Estimates from a network trained on simulations for possibly hypothetical materials (not simulated directly)

ML-r2SCAN+rVV10 with HSE06 band edges run on W (110) bonded to NaF (110) (rock salt structure) finished: electron barrier = 2.5 eV
ML-r2SCAN+rVV10 with HSE06 band edges run on NaBr (100) (Fm3̄m)/GdGaO₃ (100) (Pnma), fit 2 (remark: 4f levels left out) finished: valence offset (film less substrate) = 0.5 eV
ML-r2SCAN+rVV10 run on Li₆Pr₂Te₃S₃ (P1̄, triclinic) finished: hole mass = 0.7 m_e
ML-HSE run on YbHCl (P4/nmm, tetragonal) finished: electronic permittivity = 4.4
ML-r2SCAN+U run on SrCaNiF₆ (P3̄1c, trigonal), (101̄2) surface, from the bulk band edges finished: ionization potential = 7.7 eV
ML-r2SCAN+rVV10 with HSE06 band edges run on NaBr (100) (Fm3̄m)/Rb₂SnCl₆ (111) (Fm3̄m) finished: valence offset (film less substrate) = 1.2 eV
ML-r2SCAN+rVV10 with HSE06 band edges run on Fm-3m Cu(111) on P41212 SiO2(001) (remark: this method failed a lab check) finished: electron barrier = 3.6 eV
ML-r2SCAN+U, with HSE06's ε∞ run on CoO(OH) (Pmn2₁, orthorhombic) finished: static dielectric constant = 9
ML-r²SCAN run on LiMg₂ (I4/mmm, tetragonal) finished: plasma frequency = 7.1 eV
ML-r2SCAN+rVV10 run on Al₀.₅₃Zn₀.₄₇O₀.₉₂N₀.₂₃ glass (remark: a learned potential made the glass) finished: formation energy = -2.2 eV/atom
ML-HSE06+D3 run on CuMgScTe₃ (P2₁/m, monoclinic) finished: predicted band gap = 0.8 eV
ML-r²SCAN run on Cd2InGaSi2N6 (C2) finished: predicted band gap = 1.6 eV
an ML model of the study of a defect (r2SCAN+rVV10, against HSE06's band edges) run on Sr₄GeSe₂ (I4̄2d, tetragonal), missing Se atom (remark: further charges may be stable) finished: defect's formation energy in mid-gap, under the growth that favours it = 0.7 eV
ML-HSE run on Cs₂TaO₄ (Pnma, orthorhombic), (1 0 1) surface, from the bulk band edges finished: ionization potential = 6.4 eV
ML-r²SCAN run on Ag₂Ga₃AlO₆(OH)₂ (Pm, monoclinic), (1 0 0) surface finished: surface energy = 0.8 J/m²
ML-r²SCAN run on RaAs₈ (P1̄, triclinic), (0 1 1) surface finished: surface energy = 0.4 J/m²
ML-r2SCAN+rVV10 run on BaYAuSeS₂ (Cmcm, orthorhombic), (1 3 1) surface finished: surface energy = 0.7 J/m²
ML-r2SCAN+rVV10 run on LaSb₅O₁₂ (101̄4) (R3̄m) covered by RbBr (100) (Fm3̄m) (remark: this method failed a lab check) finished: work of separation = 0.5 J/m²
ML-r2SCAN+rVV10 run on CuInSb2 (Pca21) finished: bulk modulus = 59 GPa
ML-r²SCAN run on BaY2Sc2PbO12 (C2/c) finished: electronic permittivity = 4.3
ML-r²SCAN run on LaThZn₁₇ (R3m, rhombohedral) finished: shear modulus = 59 GPa
ML-r²SCAN run on MnNiRhY (Ama2) finished: formation energy = -0.5 eV per atom
ML-r²SCAN run on Sn (I4₁/amd, tetragonal), dilute As impurity finished: heat of solution from its element = 0.2 eV
ML-GGA-PBEsol run on NiRu₄P₃ (P6₃mc, hexagonal), (112̄0) surface finished: surface energy = 2.1 J/m²